Values estimated by a neural network for possibly hypothetical materials:

When Hf6AuSn2 [P-62m, hexagonal] is calculated with ML-DFT (r2SCAN), the bulk elastic modulus is 129 GPa. When HgCa2Te3 [I-4m2, tetragonal] is calculated with ML-r2SCAN+rVV10, the bulk elastic modulus is 32 GPa. We ran ML-DFT (r2SCAN) on Hf3Cu2Nb [P-3m1, trigonal] and found that its bulk elastic modulus is 136 GPa. We ran ML-r2SCAN+rVV10 on ordered Sn1.5Ge1.5As2Se3S3 [Cmm2, orthorhombic] and found that its bulk elastic modulus is 24 GPa. When Hf9Si8Ir3O10 [C2/m, monoclinic] is calculated with ML-r2SCAN+rVV10, the bulk elastic modulus is 190 GPa. When Sr5Co4Zn [P4/mmm, tetragonal] is calculated with ML-DFT (r2SCAN), the bulk elastic modulus is 31 GPa. When Ca4Cr3Fe2W2O16 [Pm, monoclinic] is calculated with ML-r2SCAN+U, the bulk elastic modulus is 177 GPa. We ran ML-DFT (PBEsol) on RbCu4C5 [I4/m, tetragonal] and found that its bulk elastic modulus is 76 GPa. We ran ML-r2SCAN+rVV10 on Cs2MgGeBr6 [Pnma, orthorhombic] and found that its bulk elastic modulus is 20 GPa. We ran ML-DFT (r2SCAN) on HfZnPbO6 [Cm, monoclinic] and found that its bulk elastic modulus is 132 GPa. When Al4Ga2Ir9Pt6 [C2/m] is calculated with ML-DFT (r2SCAN), the bulk elastic modulus is 267 GPa. When CsSc2ThAsTe3 [P-3m1, trigonal] is calculated with ML-DFT (r2SCAN), the bulk elastic modulus is 46 GPa. We ran ML-r2SCAN+rVV10 on Sc7Zr3S12 [P4_2/m, tetragonal] and found that its bulk elastic modulus is 99 GPa. When Sr8Pt8Te8SO47 [P1] is calculated with ML-DFT (r2SCAN), the bulk elastic modulus is 90 GPa. When MgNi2Rh [Cmmm, orthorhombic] is calculated with ML-DFT (r2SCAN), the bulk elastic modulus is 164 GPa. We ran ML-DFT (r2SCAN) on huntite-type dysprosium aluminium borate and found that its bulk elastic modulus is 206 GPa.